Machine-learning estimates, not calculations

Formula; Functional; Remark; Work of separation [J/m²]
Pnnm OsSb2(101) on P-31m Li2ZrF6(10-10); ML-r2SCAN+rVV10; -; 0.38
cubic LaRh₂(111)/fcc Ag(100) stack; ML-r2SCAN+rVV10; -; 2.1
tetragonal Cr₅B₃(112)/rhombohedral LiCoO₂(0001) stack; ML-r2SCAN+rVV10; this method failed a lab check: work of separation; 1.15
cubic MgAu(110)/monoclinic LuNbO₄(110) stack; ML-r2SCAN+rVV10; this method failed a lab check: work of separation; 1.39
CaTiO₃(100) with a Ti(0001) overlayer; ML-r2SCAN+rVV10; this method failed a lab check: a work of adhesion's change between two substrates; 2.78
tetragonal TaP(001)/tetragonal CuAu(110) stack; ML-r2SCAN+rVV10; -; 3.95
orthorhombic LaYO₃(001)/cubic BaZrO₃(110) stack; ML-r2SCAN+rVV10; -; 2.7
CaO(001) with a La(001) overlayer; ML-r2SCAN+rVV10; this method failed a lab check: a work of adhesion's change between two substrates; 0.7
cubic Ca(111)/hexagonal Nb₂AlC(0001) stack; ML-r2SCAN+rVV10; -; 2.15
post-perovskite CaPtO₃(001)/hexagonal Sc₂O₂S(0001) stack; ML-r2SCAN+rVV10; -; 1.06
Pm-3m LiTl(110) on P42/n Nb3Si(110); ML-r2SCAN+rVV10; -; 2.29
antiperovskite Na₃OCl(100)/tetragonal Ba₂PbO₄(001) stack; ML-r2SCAN+rVV10; -; 1.17
hexagonal Co(0001)/fcc Ag(100) stack; ML-r2SCAN+rVV10; -; 2.71
marcasite-type CuSe₂(010)/monoclinic NbTe₂(20-1) stack; ML-r2SCAN+rVV10; -; 0.33
tetragonal Mo₅Si₃(100)/cubic TiC(100) stack; ML-r2SCAN+rVV10; -; 3.05
cubic Co₂MnSi(111)/cubic SrHg(110) stack; ML-r2SCAN+rVV10; -; 2.36
monoclinic CoGe(001)/hexagonal TaB₂(0001) stack; ML-r2SCAN+rVV10; -; 4.33
cubic GaP(110)/cubic ScN(100) stack; ML-r2SCAN+rVV10; -; 0.59
Fd-3m C(110) on Immm LiC(011); ML-r2SCAN+rVV10; -; 0.53
cubic MgS(100)/orthorhombic SrCaGe(100) stack; ML-r2SCAN+rVV10; -; 0.5
hexagonal Ta₂AlC(0001)/tetragonal RbAlF₄(100) stack; ML-r2SCAN+rVV10; this method failed a lab check: work of separation; 0.82
cubic Ag₂O(100)/trigonal MgBr₂(0001) stack; ML-r2SCAN+rVV10; -; 0.39
I4/mmm ZrH2(101) on Pnma PdGe(101); ML-r2SCAN+rVV10; -; 2.22
hexagonal TaB₂(10-12)/cubic HfPdSn(100) stack; ML-r2SCAN+rVV10; this method failed a lab check: work of separation; 3.64
orthorhombic AuSn₄(001)/TaN(10-10) (P-6m2) stack; ML-r2SCAN+rVV10; -; 0.86
tetragonal WB(001)/orthorhombic Pd₃S(001) stack; ML-r2SCAN+rVV10; -; 2.75
Pm-3m HoHg(100) on Fm-3m Pt(100); ML-r2SCAN+rVV10; -; 5.24
Ru(0001) on SrO-ended SrTiO3(001) (cubic perovskite structure); ML-r2SCAN+rVV10; this method failed a lab check: a work of adhesion's change between two substrates; 0.88
MAX-phase V₂GaC(0001)/hexagonal Ru(10-10) stack; ML-r2SCAN+rVV10; -; 5.88
hexagonal Be(0001)/rhombohedral RbYS₂(11-20) stack; ML-r2SCAN+rVV10; this method failed a lab check: work of separation; 0.73
orthorhombic Ni₂Ge(101)/hexagonal C(0001) stack; ML-r2SCAN+rVV10; -; 0.37
cubic Li₂S(110)/tetragonal InGaP₂(112) [zincblende (110)] stack; ML-r2SCAN+rVV10; -; 1.21